Surrogate-model predictions

When Mg(0001) on BeO(11−20) (wurtzite structure) is calculated with estimated r2SCAN+rVV10 (remark: this method failed a lab check: a work of adhesion's change between two substrates), the interfacial cleavage energy is 0.29 J/m².
When the cubic NdTe(100)/cubic ErNiSb(110) interface is calculated with estimated r2SCAN+rVV10 (remark: this method failed a lab check: work of separation), the work of separation (WoS) is 1.43 J/m².
We ran estimated r2SCAN+rVV10 on the hexagonal Pd₂Si(101̄0)/tetragonal BaHI(001) interface (remark: this method failed a lab check: work of separation) and found that its work of separation (WoS) is 0.59 J/m².
We ran estimated r2SCAN+rVV10 on Fm-3m KI(100) on Ia-3 Sc2O3(100) and found that its work of separation (WoS) is 0.73 J/m².